Machine-learning estimates, not calculations

[ML-estimated r2SCAN+rVV10] P6_3/mmc La(0001) on P6_3/mmc Nb2AlC(0001): W_sep = 3.08 J/m^2
[ML-estimated r2SCAN+rVV10] P-3m1 HfTe2(0001) on I4_1/a HfGeO4(001) (remark: this method failed a lab check: work of separation): W_sep = 0.3 J/m^2